Machine-learning estimates for materials that may not exist

monoclinic ordered FeAs$_{0.25}$P$_{0.75}$ [Pm]
functional: ML-DFT (r2SCAN)
average volume per atom: 12 Å3/atom

HfV2S4 [C2/m]
functional: ML-DFT (r2SCAN)
average volume per atom: 18 Å3/atom